At the ML-HSE06 hybrid DFT level, the (001) surface plane of CrSn7O16 (Immm) (from the bulk band edges) shows an ionization potential (IP) of 8.26 eV.
According to ML-HSE06 hybrid DFT, the (111) surface of Sr2FeAlO6 (Fm-3m) (from the bulk band edges) has an ionization potential (IP) of 5.46 eV.
According to ML-r2SCAN meta-GGA, the (110) surface plane of Ca3GeO4(O2) (Cmc21) (from the bulk band edges) has an ionization potential (IP) of 5.06 eV.
According to ML-HSE06 hybrid DFT, the (100) surface plane of HgCd2Te3 (Cmc21) (from the bulk band edges) has an ionization potential (IP) of 5.57 eV.
According to ML-HSE06 hybrid DFT, the (010) surface plane of PtSeO3 (P-1) (from the bulk band edges) has an ionization potential (IP) of 6.19 eV.
At the ML-r2SCAN+rVV10 level, the (111) surface of SSe2 (C2/m) (from the bulk band edges) shows an ionization potential (IP) of 5.28 eV.
At the ML-HSE06 hybrid DFT level, the (100) surface plane of TiWO4 (I41/amd) (from the bulk band edges) shows an ionization potential (IP) of 5.91 eV.
At the ML-r2SCAN meta-GGA level, the (01-1) surface plane of UB6O12 (P-1) (from the bulk band edges) shows an ionization potential (IP) of 8.11 eV.